Output of a DFT surrogate for real and hypothetical materials:

Calculations on the (110) surface of As2S2Se (P1) (from the bulk band edges) with ML-hybrid DFT (HSE06) yield a valence band maximum below the vacuum level of 5.94 eV.
With ML-r2SCAN+rVV10, we obtain for the (112) surface of MgZnS2 (P-4m2) (from the bulk band edges) a valence band maximum below the vacuum level of 6.57 eV.
With ML-hybrid DFT (HSE06), we obtain for the Cu2InAlTe4 (110) surface (I-4, #82) (from the bulk band edges) a valence band maximum below the vacuum level of 5.30 eV.
With ML-hybrid DFT (HSE06), we obtain for the (010) surface of Ra3F8 (Cm) (from the bulk band edges) a valence band maximum below the vacuum level of 8.06 eV.
With ML-hybrid DFT (HSE06), we obtain for the GaOCl (100) surface (Pca2_1, #29) (from the bulk band edges) a valence band maximum below the vacuum level of 9.15 eV.
With ML-DFT (r2SCAN), we obtain for the SrAlF5 (011) surface (P2_1/c, #14) (from the bulk band edges) a valence band maximum below the vacuum level of 9.19 eV.
Calculations on the (201) surface of CrOF (Pmmn) (from the bulk band edges) with ML-r2SCAN+U yield a valence band maximum below the vacuum level of 6.95 eV.
With ML-hybrid DFT (HSE06), we obtain for the (001) surface of RbY(SO3)Cl2 (P-1) (from the bulk band edges) a valence band maximum below the vacuum level of 7.69 eV.
Calculations on the Zn3Sb2P4 (011) surface (P-1, #2) (from the bulk band edges) with ML-r2SCAN+rVV10 yield a valence band maximum below the vacuum level of 4.68 eV.
With ML-DFT (r2SCAN), we obtain for the CsNa2BO3 (011) surface (Pmmn, #59) (from the bulk band edges) a valence band maximum below the vacuum level of 2.79 eV.
Calculations on the SrTeO4 (001) surface (P-1, #2) (from the bulk band edges) with ML-DFT (r2SCAN) yield a valence band maximum below the vacuum level of 6.20 eV.
Calculations on the (001) facet of AlSnO2(BO3) (Cmc2_1, #36) (from the bulk band edges) with ML-DFT (r2SCAN) yield a valence band maximum below the vacuum level of 7.59 eV.
With ML-hybrid DFT (HSE06), we obtain for the (100) surface of Zr3W2N8 (Cmce) (from the bulk band edges) a valence band maximum below the vacuum level of 6.19 eV.
Calculations on the GaPSe4 (100) surface (C2/c, #15) (from the bulk band edges) with ML-hybrid DFT (HSE06) yield a valence band maximum below the vacuum level of 6.18 eV.
With ML-hybrid DFT (HSE06), we obtain for the (021) surface of LiBC7 (Pnma) (from the bulk band edges) a valence band maximum below the vacuum level of 4.77 eV.
With ML-DFT (r2SCAN), we obtain for the ordered Ge0.5Si0.5O2 (110) surface (C222_1, #20) (from the bulk band edges) a valence band maximum below the vacuum level of 9.09 eV.
Calculations on the K3POS3 (110) surface (Cmc2_1, #36) (from the bulk band edges) with ML-DFT (r2SCAN) yield a valence band maximum below the vacuum level of 4.84 eV.
Calculations on the Sr3AsP (010) surface (Pnma, #62) (from the bulk band edges) with ML-r2SCAN+rVV10 yield a valence band maximum below the vacuum level of 3.31 eV.
With ML-hybrid DFT (HSE06), we obtain for the Tl3ErSe3 (11-20) surface (R-3, #148) (from the bulk band edges) (remark: 4f levels left out) a valence band maximum below the vacuum level of 4.47 eV.
Calculations on the Ga2Te3 (11-2) surface (C2/m, #12) (from the bulk band edges) with ML-DFT (r2SCAN) yield a valence band maximum below the vacuum level of 5.12 eV.
With ML-DFT (r2SCAN), we obtain for the BaZn2O3 (010) surface (Pna2_1, #33) (from the bulk band edges) a valence band maximum below the vacuum level of 4.93 eV.
Calculations on the Rb2MgCl4 (101) surface (I4/mmm, #139) (from the bulk band edges) with ML-hybrid DFT (HSE06) yield a valence band maximum below the vacuum level of 7.29 eV.
Calculations on the ZnSn2O5 (023) surface (Cmcm, #63) (from the bulk band edges) with ML-DFT (r2SCAN) yield a valence band maximum below the vacuum level of 6.79 eV.
With ML-hybrid DFT (HSE06), we obtain for the B4O7 (110) surface (P-1, #2) (from the bulk band edges) a valence band maximum below the vacuum level of 9.08 eV.
With ML-r2SCAN+rVV10, we obtain for the (101) surface of GeS (Pnma) (from the bulk band edges) a valence band maximum below the vacuum level of 5.15 eV.
Calculations on the NaTlSnF6 (11-22) surface (P312, #149) (from the bulk band edges) with ML-r2SCAN+rVV10 yield a valence band maximum below the vacuum level of 7.50 eV.
Calculations on the CaMn2Sb2 (10-11) surface (P-3m1, #164) (from the bulk band edges) with ML-hybrid DFT (HSE06) yield a valence band maximum below the vacuum level of 3.96 eV.
Calculations on the EuTa2O6 (0001) surface (P-31m, #162) (from the bulk band edges) with ML-hybrid DFT (HSE06) yield a valence band maximum below the vacuum level of 3.46 eV.
Calculations on the Ba2MnMoO6 (111) surface (Fm-3m, #225) (from the bulk band edges) with ML-hybrid DFT (HSE06) yield a valence band maximum below the vacuum level of 3.91 eV.
With ML-hybrid DFT (HSE06), we obtain for the La2ScCrS6 (001) surface (P2_1/c, #14) (from the bulk band edges) a valence band maximum below the vacuum level of 5.44 eV.
With ML-r2SCAN+U, we obtain for the Ni2Ga2O5 (132) surface (P222_1, #17) (from the bulk band edges) a valence band maximum below the vacuum level of 6.23 eV.
With ML-hybrid DFT (HSE06), we obtain for the LaYSiS5 (110) surface (P2_12_12_1, #19) (from the bulk band edges) a valence band maximum below the vacuum level of 6.77 eV.